BeBi2Se2S2 (C2) by ML-HSE06 -> hole mass 0.51 m0
orthorhombic K₂Se₃ (Aea2, orthorhombic) by ML-r²SCAN+rVV10 -> hole mass 1.59 m0
tetragonal K₄W₁₄N₂₁ (P4mm, tetragonal) by ML-PBEsol -> compression modulus 181 GPa
WP₂ in contact with AlN(0001̄) by ML-r2SCAN -> interface energy 2.42 J/m^2
monoclinic HoP₅O₁₄ (C2/c, monoclinic), temperature: 300 by ML-r²SCAN+rVV10 -> isotopically pure average lattice thermal conductivity at room temperature (r2SCAN, BTE) 1.92 W m⁻¹ K⁻¹
tetragonal BaPd₂GeAs (P4/mmm, tetragonal) by ML-r2SCAN -> Drude plasma frequency 4.13 eV
monoclinic ZrScBrCl₆ (P2₁, monoclinic) by ML-r2SCAN -> r2SCAN electronic dielectric constant 3.25
Sr₀.₅Ca₀.₅SnO₃/Ba₀.₅Pb₀.₅HfO₃ heterostructure, (001) orientation, at the in-plane lattice constant of SrTiO₃ by an ML model of a dielectric-dependent hybrid+SOC (remark: this method failed a lab check) -> VBM of Sr₀.₅Ca₀.₅SnO₃ relative to Ba₀.₅Pb₀.₅HfO₃ -1.30 eV
Ge in Co at 500 K by ML-r2SCAN -> ΔG_seg (bulk → GB) -0.33 eV
YCrO₃(110) on top of hexagonal CdSe(101̄0) by ML-r²SCAN+rVV10 (remark: this method failed a lab check) -> separation work 0.84 J/m^2
α-ThSi₂ by ML-r2SCAN -> Drude plasma frequency 5.53 eV
ErGa₂ in contact with diamond(100) by ML-r2SCAN -> interface energy 3.93 J/m^2